- N2IrB2 (Immm, No. 71): ML-DFT (r2SCAN) binding energy per atom relative to free atoms (SOC included) 6.19 eV atom⁻¹
- Sr3Mg2Cu2Sb4 (P-3m1): ML-r2SCAN+rVV10 binding energy per atom relative to free atoms (SOC included) 3.45 eV atom⁻¹
- La12GdAg15Pd6 (Cmm2): ML-DFT (r2SCAN) binding energy per atom relative to free atoms (SOC included) 4.01 eV atom⁻¹
- Y16Ge4Bi4Te2Pt3 (Cccm, No. 66): ML-DFT (r2SCAN) binding energy per atom relative to free atoms (SOC included) 4.85 eV atom⁻¹
- ordered Hf0.5Zr0.5NCl (Pmm2, No. 25): ML-r2SCAN+rVV10 binding energy per atom relative to free atoms (SOC included) 6.20 eV atom⁻¹
- ScSi2Ni5Ge4IrPd3 (I4/mmm, No. 139): ML-DFT (r2SCAN) binding energy per atom relative to free atoms (SOC included) 4.90 eV atom⁻¹
- barium strontium bismuth antimonide Ba15Sr2Bi18Sb3 (Immm, No. 71): ML-r2SCAN+rVV10 binding energy per atom relative to free atoms (SOC included) 3.17 eV atom⁻¹
- Si5As4P (I4/mmm): ML-DFT (r2SCAN) binding energy per atom relative to free atoms (SOC included) 3.81 eV atom⁻¹
- Th3CoCd3 intermetallic (Fd-3m, No. 227): ML-DFT (r2SCAN) binding energy per atom relative to free atoms (SOC included) 3.66 eV atom⁻¹
- Sn6P2AsS3 (C2/m, No. 12): ML-r2SCAN+rVV10 binding energy per atom relative to free atoms (SOC included) 3.44 eV atom⁻¹
- Sr3Al2P4 (C2/c): ML-r2SCAN+rVV10 binding energy per atom relative to free atoms (SOC included) 4.26 eV atom⁻¹
- Ho2Ni2Pb intermetallic (Cmmm, No. 65): ML-DFT (r2SCAN) binding energy per atom relative to free atoms (SOC included) 4.45 eV atom⁻¹
- Bi3NSe3 (P63/m): ML-r2SCAN+rVV10 binding energy per atom relative to free atoms (SOC included) 2.76 eV atom⁻¹
- magnesium silver nitride Mg3Ag2N (P4/mmm, No. 123): ML-DFT (r2SCAN) binding energy per atom relative to free atoms (SOC included) 2.98 eV atom⁻¹
- SrPd2Al2 intermetallic (Fm-3m, No. 225): ML-DFT (r2SCAN) binding energy per atom relative to free atoms (SOC included) 4.13 eV atom⁻¹
- sodium potassium tin oxide NaKSnO3 (C2/c, No. 15): ML-DFT (r2SCAN) binding energy per atom relative to free atoms (SOC included) 4.06 eV atom⁻¹
- RuAuGa2 (Cmme): ML-DFT (r2SCAN) binding energy per atom relative to free atoms (SOC included) 4.04 eV atom⁻¹
- ScNb4GaFe2Ru5 (P4mm, No. 99): ML-DFT (r2SCAN) binding energy per atom relative to free atoms (SOC included) 5.90 eV atom⁻¹
- molybdenum nickel arsenide Mo4NiAs (I422, No. 97): ML-DFT (r2SCAN) binding energy per atom relative to free atoms (SOC included) 5.01 eV atom⁻¹
- LaTiIr2Al (Fd-3m): ML-DFT (r2SCAN) binding energy per atom relative to free atoms (SOC included) 5.83 eV atom⁻¹
- Y6SbP2Se3 (C2/m, No. 12): ML-DFT (r2SCAN) binding energy per atom relative to free atoms (SOC included) 5.36 eV atom⁻¹
- ordered Sr0.5Ca1.5Mg2Po3S (Pma2, No. 28): ML-r2SCAN+rVV10 binding energy per atom relative to free atoms (SOC included) 3.34 eV atom⁻¹
- Ag2ZnIn intermetallic (Pmmn, No. 59): ML-r2SCAN+rVV10 binding energy per atom relative to free atoms (SOC included) 2.62 eV atom⁻¹
- Na10YSn12 (I-43m): ML-DFT (r2SCAN) binding energy per atom relative to free atoms (SOC included) 2.52 eV atom⁻¹